Estimates for ideal, clean interfaces

## tetragonal Sn(100)/WC-type MoP(10-10) junction
ML-r2SCAN+rVV10 results
ideal work of separation: 1.4 J/m2

## tetragonal Pd4S(100)/C15 HfMo2(110) junction
ML-r2SCAN+rVV10 results
ideal work of separation: 5 J/m2

## cubic NbC(100)/fcc Cu(111) junction
ML-r2SCAN+rVV10 results
ideal work of separation: 2.3 J/m2

## cubic Laves phase PrPt2(100)/tetragonal SnF4(001) junction
ML-r2SCAN+rVV10 results
remark: this method failed a lab check: work of separation
ideal work of separation: 2.6 J/m2